Predictions of a model fitted to DFT (not first-principles results).

With ML-r2SCAN, we obtain for BaRh₂BiSb [P2₁/m] a formation energy of -0.65 eV per atom.
Calculations on La₆RhSe₅ [C2/m] with ML-r²SCAN+rVV10 yield a formation energy of -2.02 eV per atom.
Calculations on Y₃Hf₂TiGe₃ [I4/mmm] with ML-r2SCAN yield a formation energy of -0.75 eV per atom.
With ML-r2SCAN, we obtain for Au₂MgSn [I4̄] a formation energy of -0.29 eV per atom.
With ML-r²SCAN+rVV10, we obtain for C₈H₄Br₆ [P2₁/c] a formation energy of 0.07 eV per atom.
Calculations on Hf₁₂In₃Cu₄Ag₁₂Sb [R3̄m] with ML-r2SCAN yield a formation energy of -0.12 eV per atom.
Calculations on MnFe₆V₂ [C2/m] with ML-r2SCAN yield a formation energy of -0.03 eV per atom.
With ML-r²SCAN+rVV10, we obtain for Sn₄Sb₂AsSe [Fmm2] a formation energy of -0.11 eV per atom.
Calculations on C4H14F2O2 [P21/c] with ML-r²SCAN+rVV10 yield a formation energy of -0.65 eV per atom.
With ML-r²SCAN+rVV10, we obtain for Mg₃Ge₂P₄ [C2/c] a formation energy of -0.43 eV per atom.
With ML-r²SCAN+U, we obtain for La₂Fe₂NiGe₂O₁₃ [R3] a formation energy of -2.02 eV per atom.
Calculations on Y₃Nb₄Se₅S [P2₁/m] with ML-r²SCAN+rVV10 yield a formation energy of -1.47 eV per atom.